Output of a DFT surrogate for real and hypothetical materials (not simulated directly).

Compound, Symmetry, System, Method, Remark, Result
Pd2CuNi3, #164, "neutral copper vacancy defect, under copper-rich conditions", ML-r2SCAN meta-GGA, -, E_form 1.29 eV
V-doped W at 400 K, -, -, ML-r2SCAN meta-GGA, -, grain boundary segregation free energy -0.23 eV
Ru7Mo6(11-20) slab, #166, -, ML-r2SCAN meta-GGA, -, surface energy per unit area 2.88 J m-2
R-3m GeSb2Te4(0001) on Pmn21 Ag3PS4(110), -, -, ML-r2SCAN+rVV10 with HSE06 band edges, -, VBO (GeSb2Te4 − Ag3PS4) 0.77 eV
amorphous La0.56Sr0.44O1.28, -, -, ML-r2SCAN+rVV10, a learned potential made the glass, mass density 5.35 g/cm³
amorphous Pb40Sb28Se18Te14, -, -, ML-r2SCAN+rVV10, a learned potential made the glass, elastic modulus (E) 26.3 GPa
cavoite (CaV3O7), -, -, ML-PBEsol+U, without LO-TO splitting, top zone-centre optical mode 1045 cm^-1
Hf3Si on amorphous SiO2, -, -, ML-r2SCAN meta-GGA, a learned potential made the glass; this method failed a lab check, gate electrode EWF 3.80 eV